Estimates, from a fitted model

Columns: ML-estimated band gap [eV]; ML-estimated formation enthalpy [eV/atom]; ML-estimated static relative permittivity
Li2MoS4, 2.23, -0.93, 7.2
NaSb(PSe3)2, 1.89, -0.39, 14.9
GdFeIrO6, 0.61, -1.85, 25.3
Cd0.5Mg0.5Se, 2.80, -1.08, 8.0
K2RbVCl6, 2.47, -2.00, 6.0
CsPrZnS3, 3.20, -1.77, 11.3
Li0.88Cu1.12ZnSnS4, 1.78, -0.80, 9.3
FeN4O (I4), 2.88, -0.06, 5.5
SrBTePO7, 4.71, -2.41, 9.3
Te0.06Sn0.049Pb0.931Bi0.04Se0.98, 0.22, -0.47, 265
CaMn2O5, 1.48, -2.33, 13.9
Sc0.9P0.1PtSb, 0.65, -1.17, 19.6
NiHI, 2.23, -0.21, 7.7
Nd4GeSe4O4, 1.73, -2.67, 17.5
Sb1.94Al0.06O3, 3.31, -1.50, 16.1
CuAl1.6Ga0.4O4, 2.71, -2.55, 9.9